{"formula": "Au (111) bonded to Ti-terminated Ti2SnC (0001) (211 MAX type)", "xc": "ML-r2SCAN+rVV10", "remark": "this method failed a lab check", "interface separation energy [J/m²]": 4.35}
{"formula": "Pd (111) bonded to CoSi2 (110) (fluorite type)", "xc": "ML-r2SCAN+rVV10", "remark": "this method failed a lab check", "interface separation energy [J/m²]": 4.32}
{"formula": "Na (110) bonded to NaCl (001) (rock salt type)", "xc": "ML-r2SCAN+rVV10", "remark": "this method failed a lab check", "interface separation energy [J/m²]": 0.19}
{"formula": "V (110) bonded to CoSi2 (111) (fluorite type)", "xc": "ML-r2SCAN+rVV10", "remark": "this method failed a lab check", "interface separation energy [J/m²]": 4.65}
{"formula": "CoAl (110) bonded to GeO2 (0001) (quartz structure)", "xc": "ML-r2SCAN+rVV10", "remark": "this method failed a lab check", "interface separation energy [J/m²]": 0.43}
{"formula": "Mo(110) on MgSiN2(010) (β-NaFeO2 structure)", "xc": "ML-r2SCAN+rVV10", "remark": "this method failed a lab check", "interface separation energy [J/m²]": 2.57}
{"formula": "Ag (111) bonded to BeO (11−20) (wurtzite type)", "xc": "ML-r2SCAN+rVV10", "remark": "this method failed a lab check", "interface separation energy [J/m²]": 0.51}
{"formula": "NiAl (110) bonded to WO2 (111) (tugarinovite type)", "xc": "ML-r2SCAN+rVV10", "remark": "this method failed a lab check", "interface separation energy [J/m²]": 1.67}
{"formula": "Pt (111) bonded to TiC (001) (rock salt type)", "xc": "ML-r2SCAN+rVV10", "remark": "this method failed a lab check", "interface separation energy [J/m²]": 3.34}
{"formula": "Ag (001) bonded to HfSi (210) (FeB type)", "xc": "ML-r2SCAN+rVV10", "remark": "this method failed a lab check", "interface separation energy [J/m²]": 2.14}
{"formula": "Ta(110) on WSi-ended W5Si3(110) (W5Si3 structure)", "xc": "ML-r2SCAN+rVV10", "remark": "this method failed a lab check", "interface separation energy [J/m²]": 5.03}
{"formula": "NiAl(110) on Pd2Si(0001) (Fe2P structure)", "xc": "ML-r2SCAN+rVV10", "remark": "this method failed a lab check", "interface separation energy [J/m²]": 2.87}
{"formula": "Ba(110) on NiGe(011) (MnP structure)", "xc": "ML-r2SCAN+rVV10", "remark": "this method failed a lab check", "interface separation energy [J/m²]": 2.05}
{"formula": "Ca (111) bonded to YF3 (001) (β-YF3 type)", "xc": "ML-r2SCAN+rVV10", "remark": "this method failed a lab check", "interface separation energy [J/m²]": 0.97}
{"formula": "Fe (110) bonded to YSi (111) (CrB type)", "xc": "ML-r2SCAN+rVV10", "remark": "this method failed a lab check", "interface separation energy [J/m²]": 3.11}
{"formula": "CuAu (101) bonded to ZrN (001) (rock salt type)", "xc": "ML-r2SCAN+rVV10", "remark": "this method failed a lab check", "interface separation energy [J/m²]": 2.35}
{"formula": "Ca (111) bonded to NbN (001) (rock salt type)", "xc": "ML-r2SCAN+rVV10", "remark": "this method failed a lab check", "interface separation energy [J/m²]": 1.55}
{"formula": "Nb (110) bonded to Mo2N (100) (anti-anatase type)", "xc": "ML-r2SCAN+rVV10", "remark": "this method failed a lab check", "interface separation energy [J/m²]": 4.30}
{"formula": "Ti (0001) bonded to TiO2-terminated BaTiO3 (001) (cubic perovskite type)", "xc": "ML-r2SCAN+rVV10", "remark": "this method failed a lab check", "interface separation energy [J/m²]": 3.54}
{"formula": "Au(111) on Na2O(111) (antifluorite structure)", "xc": "ML-r2SCAN+rVV10", "remark": "this method failed a lab check", "interface separation energy [J/m²]": 0.66}
{"formula": "RuAl(110) on Al-ended AlB2(10−14) (aluminium diboride structure)", "xc": "ML-r2SCAN+rVV10", "remark": "this method failed a lab check", "interface separation energy [J/m²]": 3.45}
{"formula": "Ni(111) on Ta2C(01−12) (anti-CdI2 structure)", "xc": "ML-r2SCAN+rVV10", "remark": "this method failed a lab check", "interface separation energy [J/m²]": 4.17}
{"formula": "Cu3Au(111) on Mo-ended MoC(0001) (tungsten carbide structure)", "xc": "ML-r2SCAN+rVV10", "remark": "this method failed a lab check", "interface separation energy [J/m²]": 3.79}
{"formula": "Al (111) bonded to VN (110) (rock salt type)", "xc": "ML-r2SCAN+rVV10", "remark": "this method failed a lab check", "interface separation energy [J/m²]": 2.90}
{"formula": "Pd(001) on B-ended MgB2(0001) (aluminium diboride structure)", "xc": "ML-r2SCAN+rVV10", "remark": "this method failed a lab check", "interface separation energy [J/m²]": 4.83}
{"formula": "Hf(0001) on CaO(110) (rock salt structure)", "xc": "ML-r2SCAN+rVV10", "remark": "this method failed a lab check", "interface separation energy [J/m²]": 2.18}
{"formula": "Ni (111) bonded to VC (001) (rock salt type)", "xc": "ML-r2SCAN+rVV10", "remark": "this method failed a lab check", "interface separation energy [J/m²]": 3.37}
{"formula": "Os (0001) bonded to Ca-terminated CaZrO3 (010) (orthorhombic perovskite type)", "xc": "ML-r2SCAN+rVV10", "remark": "this method failed a lab check", "interface separation energy [J/m²]": 1.24}
{"formula": "Sb(0001) on IrSi(010) (MnP structure)", "xc": "ML-r2SCAN+rVV10", "remark": "this method failed a lab check", "interface separation energy [J/m²]": 1.35}
{"formula": "Pt (111) bonded to Al-terminated Ta2AlC (0001) (211 MAX type)", "xc": "ML-r2SCAN+rVV10", "remark": "this method failed a lab check", "interface separation energy [J/m²]": 5.05}
{"formula": "Ga (010) bonded to VSi-terminated V3Si (001) (A15 type)", "xc": "ML-r2SCAN+rVV10", "remark": "this method failed a lab check", "interface separation energy [J/m²]": 3.02}
{"formula": "Sn(100) on SrF2(111) (fluorite structure)", "xc": "ML-r2SCAN+rVV10", "remark": "this method failed a lab check", "interface separation energy [J/m²]": 0.30}